Estimated by a model fitted to DFT

4H-silicon carbide in P6_3mc, hexagonal, manganese–tin complex (Mn_i–Sn_Si); surrogate HSE (remark: shallow levels aren't counted); transition level above valence band (+2/+1): 1.04 eV
wurtzite aluminum nitride in P6_3mc, hexagonal, scandium–molybdenum complex (Sc_Al–Mo_Al); ML-predicted HSE; binding energy (positive if they attract) (Mo_Al(0) + Sc_Al(0) → Mo_Al–Sc_Al(0)): 0.18 eV
C in Fd-3m, N on C's site next to O on C's site; surrogate HSE (remark: shallow levels aren't counted); transition level above valence band (+1/0): 2.21 eV
sphalerite zinc telluride, vacancy–yttrium complex (V_Te–Y_Zn); surrogate HSE (remark: shallow levels aren't counted); transition level below conduction band (+3/+1): 1.67 eV
alpha-Al2O3 in R-3c, P on Al's site next to a vacancy of O; estimated HSE; binding energy (positive if they attract) (P_Al(-1) + v_O(0) → P_Al–v_O(-1)): 1.98 eV
monoclinic hafnia, beryllium–magnesium complex (Be_i–Mg_Hf); ML-predicted HSE (remark: shallow levels aren't counted); transition level above valence band (+2/0): 0.67 eV
wurtzite zinc(II) oxide, vacancy–iron complex (V_Zn–Fe_Zn); ML-predicted HSE; binding energy (positive if they attract) (Fermi level at mid-gap): 1.18 eV
monoclinic zirconium dioxide in P2_1/c, monoclinic, manganese–germanium complex (Mn_Zr–Ge_Zr); surrogate HSE; binding energy (positive if they attract) (Ge_Zr(0) + Mn_Zr(-1) → Ge_Zr–Mn_Zr(-1)): 0.22 eV
HfZrO4 (HZO) in Pc, monoclinic, gallium–iron complex (Ga_Hf–Fe_Zr), ordered alloy; ML-HSE; binding energy (positive if they attract) (Fermi level at the conduction band's bottom): -0.81 eV
rutile SnO2 in P42/mnm, interstitial Co next to interstitial Cu; ML-HSE; binding energy (positive if they attract) (between neutral defects): 0.2 eV
rock salt magnesia, iron–phosphorus complex (Fe_i–P_Mg); ML-predicted HSE; binding energy (positive if they attract) (Fermi level at mid-gap): 0.65 eV
2H-tungsten disulphide, indium–beryllium complex (In_W–Be_W); ML-predicted HSE; binding energy (positive if they attract) (Be_W(-1) + In_W(-1) → Be_W–In_W(-2)): 0.39 eV
α-quartz silicon dioxide, tin–rhenium complex (Sn_Si–Re_Si); ML-HSE; binding energy (positive if they attract) (Fermi level at the valence band's top): -0.19 eV
hexagonal lanthana, palladium interstitial migration, doubly positive; ML-estimated r²SCAN; migration barrier: 1.43 eV
c-boron nitride, lithium–silver complex (Li_B–Ag_B); ML-predicted HSE (remark: shallow levels aren't counted); transition level above valence band (-3/-4): 3.93 eV
zinc blende SiGe in F-43m, cubic, potassium–phosphorus complex (K_i–P_Ge), ordered alloy; ML-estimated HSE; binding energy (positive if they attract) (P_Ge(+1) + K_i(+1) → P_Ge–K_i(+2)): -0.35 eV